Surrogate-model predictions

Calculations on V<sub>3</sub>Sn (110) (Pm-3n) grown on C (110) (Fd-3m) with estimated r2SCAN+rVV10 (remark: this method failed a lab check: work of separation) yield a work of separation per unit area of 6.02 J m⁻². Calculations on BiF<sub>3</sub> (101) (Pnma) grown on CdS (111)B (F-43m) with estimated r2SCAN+rVV10 yield a work of separation per unit area of 0.94 J m⁻². Calculations on Ni<sub>2</sub>Si (001) (Pnma) grown on Li (110) (Im-3m) with estimated r2SCAN+rVV10 yield a work of separation per unit area of 2.68 J m⁻². Calculations on Im-3m Cr(100) on P63/mmc Pr(0001) with estimated r2SCAN+rVV10 yield a work of separation per unit area of 2.31 J m⁻². With estimated r2SCAN+rVV10, we obtain for Co<sub>2</sub>FeAl (100) (Fm-3m) grown on ThTe (110) (Pm-3m) a work of separation per unit area of 3.34 J m⁻². Calculations on Rb<sub>2</sub>CaH<sub>4</sub> (001) (I4/mmm) grown on BaTiO<sub>3</sub> (100) (P4mm) with estimated r2SCAN+rVV10 yield a work of separation per unit area of 0.72 J m⁻². With estimated r2SCAN+rVV10, we obtain for La (111) (Fm-3m) grown on YZn (111) (Pm-3m) a work of separation per unit area of 2.05 J m⁻². Calculations on CaAg (010) (Cmcm) grown on La<sub>2</sub>O<sub>3</sub> (01-11) (P-3m1) with estimated r2SCAN+rVV10 (remark: this method failed a lab check: work of separation) yield a work of separation per unit area of 0.89 J m⁻². Calculations on Pmmn Cu3Sn(100) on Cmcm Hf3AlN(021) with estimated r2SCAN+rVV10 yield a work of separation per unit area of 3.22 J m⁻². Calculations on ZrN (100) (Fm-3m) grown on BaCu<sub>2</sub>O<sub>2</sub> (112) (I4<sub>1</sub>/amd) with estimated r2SCAN+rVV10 (remark: this method failed a lab check: work of separation) yield a work of separation per unit area of 1.81 J m⁻². With estimated r2SCAN+rVV10, we obtain for the CuPd (110)/CaF<sub>2</sub> (110) interface (remark: this method failed a lab check: a work of adhesion's change between two substrates) an interface separation energy of 0.69 J m⁻². With estimated r2SCAN+rVV10, we obtain for ScSb (100) (Fm-3m) grown on NbB<sub>2</sub> (10-11) (P6/mmm) a work of separation per unit area of 1.96 J m⁻². With estimated r2SCAN+rVV10, we obtain for PdTe (0001) (P6<sub>3</sub>/mmc) grown on La<sub>4</sub>Ti<sub>3</sub>O<sub>12</sub> (0001) (R-3) (remark: this method failed a lab check: work of separation) a work of separation per unit area of 0.79 J m⁻². With estimated r2SCAN+rVV10, we obtain for KZnF<sub>3</sub> (100) (Pm-3m) grown on GeTe (110) (Fm-3m) a work of separation per unit area of 0.46 J m⁻². Calculations on the Ta (110)/Si-terminated W<sub>5</sub>Si<sub>3</sub> (110) interface with estimated r2SCAN+rVV10 (remark: this method has passed no lab check, and failed one on pairs that react) yield an interface separation energy of 4.45 J m⁻². With estimated r2SCAN+rVV10, we obtain for NbPd<sub>3</sub> (101) (I4/mmm) grown on NbN (100) (Fm-3m) a work of separation per unit area of 3.06 J m⁻².